Q: What does ML-DD-RSH-CAM give for Tb on Ag's site in AgNiFeSnO5 (Cm) (remark: further charges may be stable; 4f levels left out)?
A: The E(1+/0) - E_VBM is 2.77 eV.

Task: estimate the ML-HSE06 result for a selenium-on-arsenic antisite (Se_As) in AgIn3As2Se2 (P-4m2) (remark: further charges may be stable).
Answer: E(1+/0) - E_VBM 0.50 eV

Task: estimate the ML-r2SCAN with HSE06 band edges result for a europium-on-strontium substitution (Eu_Sr) in Sr3GeO5 (P4/ncc) (remark: further charges may be stable).
Answer: E(1+/0) - E_VBM 2.60 eV

Q: What does ML-r2SCAN+rVV10 with HSE06 band edges give for a sulfur interstitial (S_i) in SrZnAl2S5 (C2/m) (remark: further charges may be stable)?
A: The E(1+/0) - E_VBM is 0.76 eV.

Q: What does ML-r2SCAN with HSE06 band edges give for a silicon-on-gallium substitution (Si_Ga) in ordered Ga2CSe0.5S0.5 (I-4) (remark: further charges may be stable)?
A: The E(1+/0) - E_VBM is 2.24 eV.

Q: What does ML-DD-RSH-CAM give for a hydrogen interstitial (H_i) in LiNbO3 (R-3) (remark: further charges may be stable)?
A: The E(1+/0) - E_VBM is 5.14 eV.

Task: estimate the ML-r2SCAN with HSE06 band edges result for an aluminum-on-zinc substitution (Al_Zn) in Zn2AuF5 (C2/c) (remark: further charges may be stable).
Answer: E(1+/0) - E_VBM 2.52 eV

Q: What does ML-HSE06 give for a lanthanum-on-silicon substitution (La_Si) in Cu2MgSiSe3S (Pmn2_1) (remark: further charges may be stable)?
A: The E(1+/0) - E_VBM is 0.17 eV.

Q: What does ML-r2SCAN with HSE06 band edges give for a tin-on-tellurium substitution (Sn_Te) in Nd2Te4O11 (C2/c) (remark: further charges may be stable; 4f levels left out)?
A: The E(1+/0) - E_VBM is 1.58 eV.

Task: estimate the ML-HSE06 result for a scandium-on-cesium substitution (Sc_Cs) in CsOH·3H2O (P2_1/c) (remark: further charges may be stable).
Answer: E(1+/0) - E_VBM 5.75 eV

Task: estimate the ML-HSE06 result for a zirconium-on-scandium substitution (Zr_Sc) in ordered Sc0.125Al0.875N (Cm) (remark: further charges may be stable).
Answer: E(1+/0) - E_VBM 4.52 eV

Task: estimate the ML-r2SCAN with HSE06 band edges result for Ni on Ti's site in Ti3O3N2 (Cmcm) (remark: further charges may be stable).
Answer: E(1+/0) - E_VBM 0.67 eV

Q: What does ML-HSE06 give for a missing manganese atom (V_Mn) in CuMnGaS4 (P4_122) (remark: further charges may be stable)?
A: The E(1+/0) - E_VBM is 0.38 eV.

Task: estimate the ML-r2SCAN with HSE06 band edges result for a fluorine-on-oxygen substitution (F_O) in YNbO4 (C2/c) (remark: further charges may be stable).
Answer: E(1+/0) - E_VBM 4.07 eV

Task: estimate the ML-r2SCAN with HSE06 band edges result for P on Si's site in Zn2SnSiN4 (Pmn21) (remark: further charges may be stable).
Answer: E(1+/0) - E_VBM 2.52 eV

Q: What does ML-r2SCAN with HSE06 band edges give for Ge on N's site in Ge3N4 (Fd-3m) (remark: further charges may be stable)?
A: The E(1+/0) - E_VBM is 2.13 eV.

Q: What does ML-r2SCAN+rVV10 with HSE06 band edges give for a selenium-on-cadmium antisite (Se_Cd) in CaCdSe2 (Pna2_1) (remark: further charges may be stable)?
A: The E(1+/0) - E_VBM is 0.72 eV.

Task: estimate the ML-HSE06 result for F on O's site in KLi4NbO5 (P-1) (remark: further charges may be stable).
Answer: E(1+/0) - E_VBM 4.37 eV

Q: What does ML-HSE06 give for a missing tellurium atom (V_Te) in IrSiTe (P2_1/c) (remark: further charges may be stable)?
A: The E(1+/0) - E_VBM is 0.57 eV.

Task: estimate the ML-DD-RSH-CAM result for Se vacancy in Cd2In2Se6 (P21/c) (remark: further charges may be stable).
Answer: E(1+/0) - E_VBM 0.89 eV

Q: What does ML-DD-RSH-CAM give for Te on As's site in GaSi2As (I-42d) (remark: further charges may be stable)?
A: The E(1+/0) - E_VBM is 1.29 eV.

Task: estimate the ML-HSE06 result for a lanthanum-on-arsenic substitution (La_As) in NaNiAsO4 (C2) (remark: further charges may be stable).
Answer: E(1+/0) - E_VBM 1.15 eV

Task: estimate the ML-r2SCAN with HSE06 band edges result for a fluorine-on-oxygen substitution (F_O) in Ba2Bi2O7 (Imma) (remark: further charges may be stable).
Answer: E(1+/0) - E_VBM 1.36 eV

Q: What does ML-HSE06 give for a mercury interstitial (Hg_i) in TlV2Fe2HgO8 (P-1) (remark: further charges may be stable)?
A: The E(1+/0) - E_VBM is 1.60 eV.